Surrogate-model predictions

Crystal	Space group	System	Functional	Remark	Result
4H-silicon carbide	-	Ba atom occupying a C lattice site neighboring a N atom occupying a C lattice site	estimated DFT-HSE06	shallow levels aren't counted	trap level E_t − E_v (0/−) 1.96 eV
monoclinic hafnium dioxide	P2₁/c	Ca atom occupying a Hf lattice site neighboring a N interstitial defect	ML-DFT-HSE06	shallow levels aren't counted	trap level E_t − E_v (3+/+) 0.55 eV
2H-aluminum nitride	-	Mn atom occupying an Al lattice site neighboring an O atom occupying a N lattice site	ML-DFT-HSE06	-	complex binding energy for Mn_Al[−] + O_N[+] -> (Mn_Al-O_N)[0] (positive = bound) 1.11 eV
quartz (silicon dioxide)	P3₂21	F atom occupying an O lattice site neighboring a Cu interstitial defect	ML-DFT-HSE06	shallow levels aren't counted	trap level E_t − E_v (0/2−) 7.12 eV
diamond-cubic Ge	Fd-3m	As on Ge's site next to Te on Ge's site	estimated DFT-HSE06	shallow levels aren't counted	trap depth E_c − E_t (3+/2+) 0.61 eV
zinc-blende AlAs	F-43m	Si on As's site next to interstitial Cl	ML-estimated DFT-HSE06	-	complex binding energy for Si_As[−] + Clᵢ[−] -> (Si_As-Clᵢ)[2−] (positive = bound) -0.17 eV
tetragonal strontium titanium oxide	-	vacancy-mediated P diffusion on the O sublattice, 1- charge state	ML-DFT-HSE06	-	migration barrier 2.57 eV
diamond (carbon)	-	Si at a substitutional site neighboring Sn at a substitutional site	estimated DFT-HSE06	-	complex binding energy for Fermi level at the valence band maximum (positive = bound) -1.79 eV